Formula; Symmetry; Theory; Remark; Result
rhombohedral LiPb(10-11) on rhombohedral CaCN2(01-12); -; ML-r2SCAN+rVV10 with HSE06 band edges; this method failed a lab check; n-type Schottky barrier 1.81 eV
Mn3ZnCd2Cu3As6; No. 79; ML-r2SCAN+rVV10; -; predicted Eg 0.00 eV